Estimates for ideal, clean interfaces

Pm-3m Ti<sub>3</sub>InN(100)/Pm-3m AuZn(110) stack | surrogate r2SCAN+rVV10 | interfacial work of separation 2.73 J/m2
P6<sub>3</sub>/mmc Ti<sub>2</sub>AlC(0001)/Fm-3m Ir(111) stack | surrogate r2SCAN+rVV10 | interfacial work of separation 6.31 J/m2
Al<sub>3</sub>Sc(111)/ZnF<sub>2</sub>(100) stack | surrogate r2SCAN+rVV10 (remark: this method has passed no lab check, and failed one on pairs that react) | interfacial work of separation 1.17 J/m2
Im-3m Nb(111)/P-6m2 TaN(10-10) stack | surrogate r2SCAN+rVV10 | interfacial work of separation 3.15 J/m2
Pm-3m Ti3AlN(100) on Pm-3m FeCo(110) | surrogate r2SCAN+rVV10 | interfacial work of separation 3.98 J/m2
P6/mmm NbAu<sub>2</sub>(11-20)/Ibam Ti<sub>6</sub>Ge<sub>5</sub>(010) stack | surrogate r2SCAN+rVV10 | interfacial work of separation 3.51 J/m2
Im-3m Ta(111)/F-43m CuBr(111)A stack | surrogate r2SCAN+rVV10 (remark: this method failed a lab check: work of separation) | interfacial work of separation 2.73 J/m2
Fm-3m Cs<sub>2</sub>GeF<sub>6</sub>(111)/Fm-3m NaI(100) stack | surrogate r2SCAN+rVV10 | interfacial work of separation 0.19 J/m2
I4/mcm Hf<sub>2</sub>Ge(101)/P6<sub>3</sub>/mmc Os(10-11) stack | surrogate r2SCAN+rVV10 | interfacial work of separation 4.92 J/m2
P6<sub>3</sub>/mmc Ti<sub>2</sub>AlN(0001)/P-62m NaO(0001) stack | surrogate r2SCAN+rVV10 (remark: this method failed a lab check: work of separation) | interfacial work of separation 2.95 J/m2
P2<sub>1</sub>3 RhSi(100)/Fm-3m ScSb(100) stack | surrogate r2SCAN+rVV10 | interfacial work of separation 1.62 J/m2
Cmcm TaB(010)/Cmcm CrB(010) stack | surrogate r2SCAN+rVV10 | interfacial work of separation 5.94 J/m2
C2/m Nb<sub>2</sub>Se(100)/P4<sub>2</sub>/mnm SnO<sub>2</sub>(110) stack | surrogate r2SCAN+rVV10 (remark: this method failed a lab check: work of separation) | interfacial work of separation 1.61 J/m2
Nb(110)/Ta<sub>2</sub>Si(112) stack | surrogate r2SCAN+rVV10 (remark: this method has passed no lab check, and failed one on pairs that react) | interfacial work of separation 4.38 J/m2
Im-3m K(111)/P6<sub>3</sub>mc ZnS(0001)B stack | surrogate r2SCAN+rVV10 (remark: this method failed a lab check: work of separation) | interfacial work of separation 1.05 J/m2
F-43m BeSe(100) on R-3m CdCN2(01-12) | surrogate r2SCAN+rVV10 | interfacial work of separation 1.02 J/m2
Im-3m W(110)/P6/mmm YbSi<sub>2</sub>(10-11) stack | surrogate r2SCAN+rVV10 | interfacial work of separation 3.51 J/m2
Pm-3m HoMg(110)/Pnma BaCO<sub>3</sub>(101) stack | surrogate r2SCAN+rVV10 (remark: this method failed a lab check: work of separation) | interfacial work of separation 1.13 J/m2
Pm-3m RuAl(110)/Pm-3m TmMg(100) stack | surrogate r2SCAN+rVV10 | interfacial work of separation 3.41 J/m2
I4<sub>1</sub>/amd LuPO<sub>4</sub>(110)/I4<sub>1</sub>/amd ZrSiO<sub>4</sub>(110) stack | surrogate r2SCAN+rVV10 | interfacial work of separation 1.36 J/m2
Pm-3m LaPd<sub>3</sub>(111)/P-6m2 MoP(0001) stack | surrogate r2SCAN+rVV10 | interfacial work of separation 3.12 J/m2
La(001)/quartz-type GeO<sub>2</sub>(0001) stack | surrogate r2SCAN+rVV10 (remark: this method failed a lab check: a work of adhesion's change between two substrates) | interfacial work of separation 2.23 J/m2
Im-3m Cs(100)/I4<sub>1</sub>/amd WB(001) stack | surrogate r2SCAN+rVV10 | interfacial work of separation 0.89 J/m2
Pm-3m ScAl<sub>3</sub>(100)/Fm-3m Ni(110) stack | surrogate r2SCAN+rVV10 | interfacial work of separation 4.51 J/m2
P6<sub>3</sub>/mmc Tl(10-11)/F-43m BeS(110) stack | surrogate r2SCAN+rVV10 (remark: this method failed a lab check: work of separation) | interfacial work of separation 0.38 J/m2
Fm-3m TaC(100)/P6<sub>3</sub>/mmc VP(10-10) stack | surrogate r2SCAN+rVV10 | interfacial work of separation 1.24 J/m2
AgMg(110)/ZrSi(210) stack | surrogate r2SCAN+rVV10 (remark: this method has passed no lab check, and failed one on pairs that react) | interfacial work of separation 2.13 J/m2
C2/m TaSb<sub>2</sub>(10-1)/Pmmn Cu<sub>3</sub>Al(100) stack | surrogate r2SCAN+rVV10 | interfacial work of separation 1.47 J/m2
I4/mcm Nb<sub>5</sub>Si<sub>3</sub>(100)/I4/mcm Fe<sub>2</sub>B(101) stack | surrogate r2SCAN+rVV10 | interfacial work of separation 4.18 J/m2
Fd-3m YNi<sub>2</sub>(100)/P4/nmm BiOCl(001) stack | surrogate r2SCAN+rVV10 (remark: this method failed a lab check: work of separation) | interfacial work of separation 0.83 J/m2
C2/m NbAs<sub>2</sub>(20-1)/P6<sub>2</sub>22 NbGe<sub>2</sub>(10-10) stack | surrogate r2SCAN+rVV10 | interfacial work of separation 2.29 J/m2
Sr(001)/ZrSi(111) stack | surrogate r2SCAN+rVV10 (remark: this method has passed no lab check, and failed one on pairs that react) | interfacial work of separation 1.46 J/m2